{"compound": "trigonal Ta4Nb4GaGeP2", "space_group": "P-3m1, no. 164", "method": "ML-DFT (r2SCAN)", "phonon cut-off frequency ν_max [cm⁻¹]": 382}
{"compound": "orthorhombic Ac2PI2Cl", "space_group": "Ibam, no. 72", "method": "ML-r2SCAN+rVV10", "phonon cut-off frequency ν_max [cm⁻¹]": 315}